Machine-learning estimates, not calculations

a Li(110)/K2S(110) junction was studied in surrogate r²SCAN+rVV10 (remark: this method failed a lab check: work of separation), where its work of separation (WoS) equals 0.53 J/m^2.

Within surrogate r²SCAN+rVV10, Ti-terminated Ti2AlN(0001) with a Zn(0001) overlayer (remark: this method has passed no lab check, and failed one on pairs that react) is found to have an interfacial cleavage energy of 3.43 J/m^2.

Within surrogate r²SCAN+rVV10, a Tb2O2Te(103)/SrHCl(001) junction is found to have a work of separation (WoS) of 0.55 J/m^2.

Within surrogate r²SCAN+rVV10, Cmc21 Si2N2O(110) on Pnma Sr2Si(100) is found to have a work of separation (WoS) of 2.63 J/m^2.

Within surrogate r²SCAN+rVV10, a CrB(111)/Ni3B(001) junction is found to have a work of separation (WoS) of 4.88 J/m^2.

Pnma HfSi(210) on I4/mmm WSi2(001) was studied in surrogate r²SCAN+rVV10, where its work of separation (WoS) equals 2.76 J/m^2.

Within surrogate r²SCAN+rVV10, a PdSi(101)/NbB(001) junction is found to have a work of separation (WoS) of 3.91 J/m^2.

Within surrogate r²SCAN+rVV10, Cmcm BaPd(010) on Pnnm OsSb2(010) (remark: this method failed a lab check: work of separation) is found to have a work of separation (WoS) of 1.38 J/m^2.

Within surrogate r²SCAN+rVV10, a Ta4AlC3(0001)/GaSb(111)B junction (remark: this method failed a lab check: work of separation) is found to have a work of separation (WoS) of 3.1 J/m^2.

Within surrogate r²SCAN+rVV10, a hexagonal Co(10-11)/RuSi(100) junction (remark: this method failed a lab check: work of separation) is found to have a work of separation (WoS) of 4.14 J/m^2.

Fddd TiGe2(111) on Pm-3m TlCl(110) was studied in surrogate r²SCAN+rVV10 (remark: this method failed a lab check: work of separation), where its work of separation (WoS) equals 0.38 J/m^2.

a Cr3Si(100)/CuS(0001) junction was studied in surrogate r²SCAN+rVV10, where its work of separation (WoS) equals 3.38 J/m^2.

Sr-terminated SrHfO3(010) with a Na(110) overlayer was studied in surrogate r²SCAN+rVV10 (remark: this method failed a lab check: a work of adhesion's change between two substrates), where its interfacial cleavage energy equals 0.53 J/m^2.

a Sn(110)/SrZnO2(001) junction was studied in surrogate r²SCAN+rVV10 (remark: this method failed a lab check: work of separation), where its work of separation (WoS) equals 0.99 J/m^2.

Within surrogate r²SCAN+rVV10, an ErMg(111)/HoHg(111) junction is found to have a work of separation (WoS) of 2.88 J/m^2.

Within surrogate r²SCAN+rVV10, a hexagonal La(0001)/HfSi(001) junction is found to have a work of separation (WoS) of 2.48 J/m^2.

a TiSb2(101)/PbTe(100) junction was studied in surrogate r²SCAN+rVV10 (remark: this method failed a lab check: work of separation), where its work of separation (WoS) equals 0.8 J/m^2.

Within surrogate r²SCAN+rVV10, P63/mmc PdTe(10-10) on P4/mbm V3B2(100) is found to have a work of separation (WoS) of 2.65 J/m^2.

a Rb2PtC2(10-10)/YN(100) junction was studied in surrogate r²SCAN+rVV10, where its work of separation (WoS) equals 0.24 J/m^2.

Within surrogate r²SCAN+rVV10, R-3c Cr2O3(0001) on P4/nmm LiOH(001) is found to have a work of separation (WoS) of 0.97 J/m^2.

Within surrogate r²SCAN+rVV10, a ScGe(010)/ZrOS(110) junction (remark: this method failed a lab check: work of separation) is found to have a work of separation (WoS) of 1.48 J/m^2.

Within surrogate r²SCAN+rVV10, a Ba2TiO4(010)/4H SiC(0001)A junction is found to have a work of separation (WoS) of 1.69 J/m^2.

a Ta5Si3(101)/Th(110) junction was studied in surrogate r²SCAN+rVV10, where its work of separation (WoS) equals 3.44 J/m^2.

Fm-3m HoAs(100) on R-3 Mo3Te4(11-20) was studied in surrogate r²SCAN+rVV10, where its work of separation (WoS) equals 0.62 J/m^2.

a fcc Co(111)/TiAl(101) junction was studied in surrogate r²SCAN+rVV10, where its work of separation (WoS) equals 4.41 J/m^2.

P63/mmc NiAs(10-10) on Fddd RuAl2(001) was studied in surrogate r²SCAN+rVV10 (remark: this method failed a lab check: work of separation), where its work of separation (WoS) equals 2.05 J/m^2.

a MnAl(201)/Ta2GaC(0001) junction was studied in surrogate r²SCAN+rVV10, where its work of separation (WoS) equals 4.15 J/m^2.

Within surrogate r²SCAN+rVV10, C2/m Sr2Ru3O10(100) on P-3m1 CaMg2N2(10-11) (remark: this method failed a lab check: work of separation) is found to have a work of separation (WoS) of 1.3 J/m^2.

Within surrogate r²SCAN+rVV10, a SmRh(100)/Nb5N6(10-10) junction is found to have a work of separation (WoS) of 3.96 J/m^2.

Within surrogate r²SCAN+rVV10, a Co2MnGe(111)/PrNbO4(22-1) junction (remark: this method failed a lab check: work of separation) is found to have a work of separation (WoS) of 1.9 J/m^2.

Within surrogate r²SCAN+rVV10, a Na(100)/PrB6(111) junction is found to have a work of separation (WoS) of 0.84 J/m^2.

a ScPt3(100)/Ca2ZnN2(001) junction was studied in surrogate r²SCAN+rVV10 (remark: this method failed a lab check: work of separation), where its work of separation (WoS) equals 1.67 J/m^2.